These calculated values have been blurred a little, so none is exact

approximate HSE06 predicts that Sc substituting for Hf and Sc substituting for Hf side by side in monoclinic HfO2 (P21/c) (remark: the host may rearrange around Sc_Hf–Sc_Hf(+2); the host may rearrange around Sc_Hf(+1)) has a binding energy (positive if they attract) (Fermi level at the host's own trapped hole's level) of 1.28 eV.

approximate HSE06 predicts that C on N's site next to Fe on Ga's site in wurtzite GaN has a ε(0/-1) referenced to the valence band edge of 1.31 eV.